compound; symmetry; system; method; remark; result
Y-Mn-Ga compound YMnGa2; Cmcm; -; ML-r2SCAN; -; predicted band-gap energy 0.00 eV
Ba3Sr3YAg3PdO10; P-1; -; ML-HSE06; -; predicted band-gap energy 3.06 eV
BAs(110)/ScB2 interface; -; -; ML-r2SCAN; -; specific interfacial energy 1.47 J/m2
Fe-Co-Pt compound Fe2CoPt; P4mm; -; ML-r2SCAN; -; Drude plasma energy ħΩ_p 6.10 eV
ZnGaPTe; R3m; (11-20)-oriented surface; ML-r2SCAN; -; ionization potential (IP) 5.32 eV
amorphous Zr-Mg-Sr-O-N (cation ratio Zr:Mg:Sr = 72:14:14, N/(N+O) = 0.17); -; -; ML-r2SCAN; a learned potential made the glass; static dielectric constant 21.7
FeSi3P2; P1; -; ML-r2SCAN; -; ε_s 23.2
potassium magnesium beryllium phosphide K2MgBeP2; Ibam; -; ML-GW (G0W0@r2SCAN); -; predicted band-gap energy 2.98 eV
Bi2Ge4Te5Se2; Cm; -; ML-r2SCAN+D4; -; bulk modulus 29.2 GPa
lanthanum titanium silicide LaTiSi; Pnma; neutral V(Si) center, Si-rich conditions; ML-r2SCAN; -; defect formation enthalpy ΔH_f 3.34 eV
CdSe(0001)/ZrAl3 interface; -; -; ML-r2SCAN with HSE06 band edges; this method failed a lab check; electron barrier height -0.47 eV
Zn3N2; R32; N migration by the vacancy mechanism, charge: -3, path: the easiest; ML-r2SCAN on a learned potential's paths; -; activation barrier for hopping 1.49 eV
Ho4O4Se3; Amm2; -; ML-r2SCAN+rVV10; -; CBM effective mass 0.227 mₑ
barium copper oxide Ba3CuO4; Pm-3m; (100)-oriented surface; ML-RPBE; -; RPBE-calculated hydrogen adsorption energy ΔE_H* -0.83 eV
amorphous Si0.64C0.36:H (11 at.% H, mass density 2.322 g cm⁻³); -; -; ML-r2SCAN; a learned potential made the glass; static dielectric constant 13.1
Ga2CoCu6Ge3Pd; Imma; -; ML-r2SCAN; -; E_f -0.05 eV/atom
Cs2PbCl6(110) (Fm-3m)/AgAlO2(10-10) (P63/mmc); -; -; ML-r2SCAN+rVV10 with HSE06 band edges; -; valence band discontinuity ΔE_v (positive if higher in Cs2PbCl6) -1.53 eV
amorphous Ga24Si14Te62; -; -; ML-r2SCAN+rVV10; a learned potential made the glass; formation energy -0.15 eV/atom
Ca10Al4Zn3InPd4; P-42m; -; ML-r2SCAN; -; Drude plasma energy ħΩ_p 3.08 eV
Pd4RhAl3; I4mm; -; ML-r2SCAN; -; predicted band-gap energy 0.00 eV
Dy-Zn compound Dy3Zn11; Immm; -; ML-r2SCAN, quasi-harmonic to first order; -; r²SCAN orientation-averaged coefficient of linear thermal expansion at 300 K 17.2 ppm/K
In0.0625Ga0.9375N/Al0.5Ga0.5N heterostructure, coherently strained to (0001)-oriented GaN; -; -; ML-HSE06 + SOC; this method failed a lab check; valence band discontinuity ΔE_v (positive if higher in In0.0625Ga0.9375N) 0.40 eV
YN(100) (Fm-3m)/HgCdO2(11-1) (C2/m); -; -; ML-r2SCAN+rVV10 with HSE06 band edges; -; valence band discontinuity ΔE_v (positive if higher in YN) 1.60 eV
NbSi2 on CdS(000-1); -; -; ML-r2SCAN with HSE06 band edges; this method failed a lab check; electron barrier height 0.34 eV
double perovskite Ca2InNbO6; -; (10-1)-oriented surface, from the bulk band edges; ML-HSE06; -; ionization potential (IP) 7.57 eV
lanthanum cobalt silicide LaCo2Si2; I4/mmm; -; ML-r2SCAN, quasi-harmonic to first order; -; r²SCAN orientation-averaged coefficient of linear thermal expansion at 300 K 9.0 ppm/K
magnesium arsenide Mg3As2; R-3c; -; ML-r2SCAN+rVV10; without LO-TO splitting; ω_max(Γ) 319 cm⁻¹
ORh2; Fd-3m; O and Rh on each other's sites, charge: 0; ML-r2SCAN; -; defect formation energy E_form of a closely spaced antisite pair 3.70 eV
amorphous Hf0.7Nb0.3O1.84N0.2 on InGaSb2; -; -; ML-r2SCAN with hybrid band edges; "a learned potential made the glass; this method failed a lab check"; conduction band discontinuity (Hf0.7Nb0.3O1.84N0.2 relative to InGaSb2) 1.92 eV
strontium thulium bismuth oxide Sr2TmBiO6; P21/c; (010)-oriented surface; ML-r2SCAN; -; γ_surf 1.27 J/m2
La3CrSe4I2Br2; P6322; -; ML-r2SCAN+rVV10; -; effective hole mass 1.17 mₑ
Ba2Bi2O7; Imma; -; ML-r2SCAN; -; E_f -1.85 eV/atom